{"formula": "Zn3Ta/ZrO2 gate stack, with 2 interfacial O atoms per nm²", "xc": "ML-r2SCAN", "remark": "a learned potential made the glass; this method failed a lab check", "effective work function [eV]": 4.08}
{"formula": "tetragonal Tl2Fe8Ni3Sb27S3", "sg": "P4/mmm, tetragonal", "xc": "ML-r2SCAN", "plasma frequency [eV]": 1.77}